# Neural-network predictions for materials that may not exist (not simulated directly)

* FeTlO2Br in No. 59: ML-r2SCAN+rVV10 estimated band gap 0.35 eV
* PtIrGe2 in No. 11: ML-DFT-r2SCAN estimated band gap 0.00 eV
* HgCsAsSe3 in No. 14: ML-r2SCAN+rVV10 estimated band gap 1.79 eV
* LaNb6Sn6 in P6/mmm: ML-DFT-r2SCAN estimated band gap 0.00 eV
* GaBaSe2 in No. 8: ML-r2SCAN+rVV10 estimated band gap 1.29 eV
* WPt12V2 in No. 166: ML-DFT-r2SCAN estimated band gap 0.00 eV
* SnAg2BaTe4 in No. 31: ML-r2SCAN+rVV10 estimated band gap 0.51 eV
* Mn4Na3SrO12 in No. 204: ML-r2SCAN+U estimated band gap 0.00 eV
* PtSc2Si in No. 38: ML-DFT-r2SCAN estimated band gap 0.00 eV
* V2ScAgTe4 in No. 10: ML-rev-vdW-DF2 estimated band gap 0.05 eV
* PdSbF6 in No. 225: ML-r2SCAN+U estimated band gap 0.00 eV
* RuTi2O in No. 194: ML-DFT-r2SCAN estimated band gap 0.00 eV